Learned estimates of DFT results for real and hypothetical materials (not first-principles results).

Calculations on Sr3WO6 (space group P42/mnm) with ML-r2SCAN and HSE06 yield an electronic contribution to the dielectric constant of 3.7. With ML-DFT-r2SCAN, we obtain for tetragonal Li6SbAs (space group I4_1/amd) an electronic contribution to the dielectric constant of 7.6. With ML-DFT-r2SCAN, we obtain for monoclinic Mg4ThN4 (space group P2/c) a clamped-ion permittivity ε∞ computed with the r2SCAN functional of 6.0. Calculations on triclinic aluminum titanate (Al2TiO5) (space group P-1) with ML-DFT-r2SCAN yield an electronic contribution to the dielectric constant of 4.0. With ML-DFT-r2SCAN, we obtain for TlYGe2Se6 (space group P21) a clamped-ion permittivity ε∞ computed with the r2SCAN functional of 7.1. Calculations on Th3Zn3Sb4 (space group I-43d) with ML-DFT-r2SCAN yield a clamped-ion permittivity ε∞ computed with the r2SCAN functional of 29. With ML-DFT-HSE06, we obtain for KH9C7O3F2 (space group Pca21) an electronic contribution to the dielectric constant of 2.2. Calculations on tetragonal Sc2BrF5 (space group P4/mmm) with ML-DFT-r2SCAN yield a clamped-ion permittivity ε∞ computed with the r2SCAN functional of 2.5.